Formula; Space group; Theory; Remark; Ionization energy [eV]
(10-11)-oriented GeO7Pa2 surface; R-3m; ML-DFT-r2SCAN; -; 7.14
(10-2)-oriented ClMoO4Pr surface; P2_1/c; ML-DFT-r2SCAN; 4f levels left out; 8.02